Estimated by a model fitted to DFT

trigonal Ti6O(10-10) on a bcc lithium(100) substrate / estimated r2SCAN+rVV10 / interface separation energy 1.93 J/m^2
orthorhombic barium germanate (001) on a hexagonal magnesium telluride (10-10) substrate / estimated r2SCAN+rVV10 / interface separation energy 0.69 J/m^2
marcasite-type nickel diantimonide (101) on a hexagonal hafnium diboride (10-11) substrate / estimated r2SCAN+rVV10 / interface separation energy 2.15 J/m^2
aluminum fluoride (10−10)/calcium(111) interface / estimated r2SCAN+rVV10 (remark: this method failed a lab check: a work of adhesion's change between two substrates) / work of interfacial separation per unit area 1.76 J/m^2
hexagonal chromium aluminum carbide (10-10) on a tetragonal barium titanate (110) substrate / estimated r2SCAN+rVV10 (remark: this method failed a lab check: work of separation) / interface separation energy 1.2 J/m^2
tetragonal magnesium fluoride (110) on a monoclinic SrBi2O4(100) substrate / estimated r2SCAN+rVV10 / interface separation energy 0.34 J/m^2
R-3m Ti5Al2C3(0001) on Fm-3m YB12(111) / estimated r2SCAN+rVV10 / interface separation energy 8.25 J/m^2
Heusler Co2FeGa(111) on an orthorhombic Pt2Ge3(100) substrate / estimated r2SCAN+rVV10 / interface separation energy 3.8 J/m^2
hexagonal tungsten carbide (11-20) on a cubic barium fluoride (111) substrate / estimated r2SCAN+rVV10 (remark: this method failed a lab check: work of separation) / interface separation energy 0.85 J/m^2
tetragonal hafnium oxide (101) on an orthorhombic AlGaN2(110) [wurtzite (10-10)] substrate / estimated r2SCAN+rVV10 / interface separation energy 2.04 J/m^2
titanium disilicide (010) [Fddd] on a cubic MgPd(110) substrate / estimated r2SCAN+rVV10 / interface separation energy 2.42 J/m^2
niobium pentoxide (100)/calcium(111) interface / estimated r2SCAN+rVV10 (remark: this method failed a lab check: a work of adhesion's change between two substrates) / work of interfacial separation per unit area 2.28 J/m^2
orthorhombic palladium monosilicide (101) on a cubic germanium(111) substrate / estimated r2SCAN+rVV10 (remark: this method failed a lab check: work of separation) / interface separation energy 1.91 J/m^2
Pm-3m CuAu3(100) on Fm-3m AgBr(100) / estimated r2SCAN+rVV10 (remark: this method failed a lab check: work of separation) / interface separation energy 1.28 J/m^2
P-1 Te3SeO8(001) on Pmn21 Cu2HgSiS4(110) / estimated r2SCAN+rVV10 / interface separation energy 0.2 J/m^2
bcc lithium(110) on a B2 TiTc(111) substrate / estimated r2SCAN+rVV10 / interface separation energy 2.22 J/m^2